Estimated by a model fitted to DFT

Crystal; Functional; Remark; Ideal work of separation [J/m2]
interface between Ni (001) and ZnF2 (110); ML-estimated r2SCAN+rVV10; this method failed a lab check: a work of adhesion's change between two substrates; 1
interface between K (110) and NaCl (110); ML-estimated r2SCAN+rVV10; this method failed a lab check: a work of adhesion's change between two substrates; 0.4
LuPd (110)/CuInSe2 (110) interface; ML-estimated r2SCAN+rVV10; this method failed a lab check: work of separation; 1.8
AuSn (10-11)/Ba2PbO4 (001) interface; ML-estimated r2SCAN+rVV10; this method failed a lab check: work of separation; 1.2